formula & theory & electron barrier [eV] \\
\hline
Pb(111) on LiCl(110) (rock salt structure) & ML-r2SCAN+rVV10 with HSE06 band edges & 3.79 \\
interface between Co (0001) and BaF2 (111) (fluorite structure) & ML-r2SCAN+rVV10 with HSE06 band edges & 3.29 \\
CuZn(110) on SrO(001) (rock salt structure) & ML-r2SCAN+rVV10 with HSE06 band edges & 2.53 \\
interface between Na (110) and GeO2 (110) (rutile structure) & ML-r2SCAN+rVV10 with HSE06 band edges & 0.19 \\
interface between Pd (001) and KCl (110) (rock salt structure) & ML-r2SCAN+rVV10 with HSE06 band edges & 2.85 \\
Nb(110) on In2O3(110) (bixbyite structure) & ML-r2SCAN+rVV10 with HSE06 band edges & -0.58 \\
interface between V (110) and Ga2O3 (01−12) (corundum structure) & ML-r2SCAN+rVV10 with HSE06 band edges & 0.46 \\
interface between CoAl (110) and In2O3 (01−12) (corundum structure) & ML-r2SCAN+rVV10 with HSE06 band edges & -0.44 \\
interface between Ta (110) and La2O3 (0001) (A-type sesquioxide structure) & ML-r2SCAN+rVV10 with HSE06 band edges & 1.10 \\
interface between Ru (0001) and MgF2 (100) (rutile structure) & ML-r2SCAN+rVV10 with HSE06 band edges & 3.03 \\
interface between TiN (001) and BaWO4 (001) (scheelite structure) & ML-r2SCAN+rVV10 with HSE06 band edges & 1.02 \\
interface between Ni (001) and AlN (11−20) (wurtzite structure) & ML-r2SCAN+rVV10 with HSE06 band edges & 3.09 \\
interface between Ni (001) and SnO (001) (litharge structure) & ML-r2SCAN+rVV10 with HSE06 band edges & -0.11 \\
interface between CuZn (110) and CaTiO3 (001) (orthorhombic perovskite structure) & ML-r2SCAN+rVV10 with HSE06 band edges & 0.27 \\
interface between CuPd (110) and MgWO4 (010) (wolframite structure) & ML-r2SCAN+rVV10 with HSE06 band edges & 1.14 \\
interface between Be (0001) and Sc2Si2O7 (111) (thortveitite structure) & ML-r2SCAN+rVV10 with HSE06 band edges & 2.19 \\